Calculated results with some random noise added

monoclinic hafnium oxide (P2_1/c, No. 14), Ti–C defect pair (Ti_Hf–C_O) by approximate HSE06 -> trap level Et − Ev (2+/4+) 2.74 eV
β-gallium oxide, Hf–F defect pair (Hf_Ga–F_O) by approximate HSE06 (remark: F_O–Hf_Ga(0) has rearranged away from the named sites; at or just beyond a band edge in HSE06) -> trap level Et − Ev (0/2+) 3.79 eV